Predictions of a model fitted to DFT for real and hypothetical materials:

ML-r2SCAN meta-GGA gives crystalline ScZrN2 in contact with amorphous hafnium oxide, interfacial oxygen 7 nm⁻² (remark: a learned potential made the glass) a unrelaxed work of separation of 3.71 J/m². ML-r2SCAN meta-GGA predicts that Be3W in contact with amorphous hafnium oxide, interfacial oxygen 7 nm⁻² (remark: a learned potential made the glass) has a unrelaxed work of separation of 3.30 J/m². ML-r2SCAN meta-GGA gives largely disordered Pb3Ti in contact with amorphous hafnium oxide (remark: a learned potential made the glass) a unrelaxed work of separation of 1.10 J/m². ML-r2SCAN meta-GGA predicts that crystalline AlV in contact with amorphous zirconia (remark: a learned potential made the glass) has a unrelaxed work of separation of 2.78 J/m². ML-r2SCAN meta-GGA gives NbZr on amorphous Al2O3 (remark: a learned potential made the glass) a unrelaxed work of separation of 3.42 J/m². ML-r2SCAN meta-GGA gives Zr3Ag on amorphous Al2O3 (remark: a learned potential made the glass) a unrelaxed work of separation of 2.52 J/m². ML-r2SCAN meta-GGA predicts that crystalline HfAlN2 in contact with amorphous zirconia (remark: a learned potential made the glass) has a unrelaxed work of separation of 3.55 J/m². ML-r2SCAN meta-GGA gives crystalline Pd3V in contact with amorphous hafnium oxide (remark: a learned potential made the glass) a unrelaxed work of separation of 2.21 J/m². ML-r2SCAN meta-GGA gives crystalline titanium in contact with amorphous zirconia, interfacial oxygen 2 nm⁻² (remark: a learned potential made the glass) a unrelaxed work of separation of 4.97 J/m². ML-r2SCAN meta-GGA gives crystalline TaCN2 in contact with amorphous zirconia, interfacial oxygen 2 nm⁻² (remark: a learned potential made the glass) a unrelaxed work of separation of 3.33 J/m². ML-r2SCAN meta-GGA gives Ba3Cr in contact with amorphous silica (remark: a learned potential made the glass) a unrelaxed work of separation of 2.92 J/m². ML-r2SCAN meta-GGA gives RuGa in contact with amorphous hafnium oxide (remark: a learned potential made the glass) a unrelaxed work of separation of 1.14 J/m². ML-r2SCAN meta-GGA predicts that Sc3Co in contact with amorphous zirconia (remark: a learned potential made the glass) has a unrelaxed work of separation of 4.43 J/m². ML-r2SCAN meta-GGA predicts that crystalline HfN on amorphous HfO2 (remark: a learned potential made the glass) has a unrelaxed work of separation of 2.78 J/m². ML-r2SCAN meta-GGA predicts that crystalline TaZrN2 in contact with amorphous alumina (remark: a learned potential made the glass) has a unrelaxed work of separation of 1.06 J/m². ML-r2SCAN meta-GGA gives CaRu in contact with amorphous silica (remark: a learned potential made the glass) a unrelaxed work of separation of 2.09 J/m².